Learned estimates of DFT results for real and hypothetical materials (not simulated directly):

Hg1 S1 Y2 [I4$_1$/amd], neutral Y vacancy, in the yttrium-rich limit by ML-r2SCAN+rVV10 → E$_f$ 2.55 eV
B4 Ba7 Bi1 N5 P3 [R-3m], neutral N vacancy, in the nitrogen-rich limit by ML-r²SCAN → E$_f$ 4.24 eV
Mg1 Ni6 Si4 [P-6m2], neutral Si vacancy, in the silicon-rich limit by ML-r²SCAN → E$_f$ 1.80 eV
C4 Sc3 [P4/mnc], neutral C vacancy, in the carbon-rich limit by ML-r²SCAN → E$_f$ 0.62 eV